1. ZnSi8S in R3m: ML-r2SCAN meta-GGA (remark: without LO-TO splitting) highest Γ-point phonon frequency 515 1/cm
2. LaAlO3 (lanthanum aluminum oxide) in #167: ML-r2SCAN meta-GGA (remark: without LO-TO splitting) highest Γ-point phonon frequency 759 1/cm
3. MnPb2F6 in #15: ML-r2SCAN meta-GGA (remark: without LO-TO splitting) highest Γ-point phonon frequency 419 1/cm
4. Li2Ca2Ge5O13 in #2: ML-r²SCANh (remark: without LO-TO splitting) highest Γ-point phonon frequency 921 1/cm
5. SrCa6O(PO4)4 in #166: ML-r2SCAN meta-GGA (remark: without LO-TO splitting) highest Γ-point phonon frequency 1124 1/cm
6. Na2LaSe in P4/nmm: ML-r²SCAN+rVV10 (remark: without LO-TO splitting) highest Γ-point phonon frequency 203 1/cm
7. Zn5TeS4 in #82: ML-r²SCANh (remark: without LO-TO splitting) highest Γ-point phonon frequency 317 1/cm
8. KSr4(PO4)3 in Pnnm: ML-r2SCAN meta-GGA (remark: without LO-TO splitting) highest Γ-point phonon frequency 1130 1/cm
9. TlMo2O2Cl7 in #59: ML-r²SCAN+U+rVV10 (remark: without LO-TO splitting) highest Γ-point phonon frequency 1073 1/cm
10. CuTe10Rh2S5 in Amm2: ML-r2SCAN meta-GGA (remark: without LO-TO splitting) highest Γ-point phonon frequency 363 1/cm
11. DyTeO4Cl in #12: ML-r2SCAN meta-GGA (remark: without LO-TO splitting) highest Γ-point phonon frequency 890 1/cm
12. Ba3AlSb3 in #64: ML-r²SCAN+rVV10 (remark: without LO-TO splitting) highest Γ-point phonon frequency 300 1/cm
13. LiScAs2O7 in #5: ML-r2SCAN meta-GGA (remark: without LO-TO splitting) highest Γ-point phonon frequency 938 1/cm
14. SrCaMoRuO6 in #12: ML-r²SCAN+U (remark: without LO-TO splitting) highest Γ-point phonon frequency 766 1/cm
15. PdO2 (palladium(IV) oxide) in #164: ML-r²SCAN+rVV10 (remark: without LO-TO splitting) highest Γ-point phonon frequency 595 1/cm
16. C5H11NO in #14: ML-PBE0 (remark: without LO-TO splitting) highest Γ-point phonon frequency 3210 1/cm